{"compound": "TaSe2/monolayer SnS2 junction", "method": "ML-r²SCAN+rVV10 with HSE06 band edges", "remark": "this method failed a lab check", "electron barrier height [eV]": 0.65}
{"compound": "Ac3Y4Si3Ge7W6", "space_group": "P-3m1", "method": "ML-r2SCAN", "modulus of rigidity [GPa]": 72}
{"compound": "Rb3LiPa2Se6", "space_group": "C2/m", "method": "ML-r²SCAN+rVV10", "estimated band gap [eV]": 0.82}
{"compound": "NbVO4", "space_group": "Immm", "system": "(103) surface", "method": "ML-RPBE", "DFT-RPBE adsorption energy E_ads of N [eV]": 1.19}
{"compound": "Y3Mg3Sc4AlS15", "space_group": "R3", "method": "ML-HSE06", "estimated band gap [eV]": 2.89}
{"compound": "Ba3MnSb2O9", "space_group": "C2/c", "method": "ML-r²SCAN+U", "estimated band gap [eV]": 2.10}
{"compound": "Fm-3m Al(100) on I4/m Zr5Te4(110)", "method": "ML-r²SCAN+rVV10", "remark": "this method failed a lab check", "separation work [J/m²]": 1.15}
{"compound": "Y2CuGe", "space_group": "Amm2", "system": "(151) surface", "method": "an ML model of the study of adsorption in HSE06+D4 (starting from r²SCAN's structures)", "Cl adsorption energy (HSE06+D4) [eV]": -3.08}